1. ZrScLa3N5 in P2/m, neutral V_Zr, μ_Zr at the Zr-rich limit: ML-r2SCAN meta-GGA formation enthalpy 5.3 eV
2. HgMgSi4O10 in P4/ncc, neutral V_O, μ_O at the O-rich limit: ML-r2SCAN meta-GGA formation enthalpy 3.8 eV
3. TiSnCa2O6 in P21/c, neutral V_O, μ_O at the O-rich limit: ML-r2SCAN meta-GGA formation enthalpy 4.9 eV
4. Ti4SrC5 in R-3m, neutral V_C, μ_C at the C-rich limit: ML-r2SCAN meta-GGA formation enthalpy -0.3 eV
5. Li4Hf2PN3 in P4, neutral N vacancy, N-rich: ML-r2SCAN+D4 formation enthalpy 4.4 eV
6. BaTi3O7 in P21/m, neutral O vacancy, O-rich: ML-r2SCAN meta-GGA formation enthalpy 5.2 eV
7. CeIrSiN in P4/nmm, neutral N vacancy, N-rich: ML-r2SCAN meta-GGA formation enthalpy 3.1 eV
8. Hg6Ag9Co2In9Se24S2 in P1, neutral V_Ag, μ_Ag at the Ag-rich limit: ML-r2SCAN+rVV10 formation enthalpy 0.7 eV
9. Ba2Pd2Al3 in C2/m, neutral Pd vacancy, Pd-rich: ML-r2SCAN meta-GGA formation enthalpy 2.3 eV
10. ZnTi2N MAX phase, neutral V_N, μ_N at the N-rich limit: ML-r2SCAN meta-GGA formation enthalpy 5.0 eV
11. Cr3Si4O12 in P21, neutral O vacancy, O-rich: ML-r2SCAN+U formation enthalpy 5.0 eV
12. Co6TeO12 in R-3, neutral V_Co, μ_Co at the Co-rich limit: ML-r2SCAN meta-GGA formation enthalpy 5.0 eV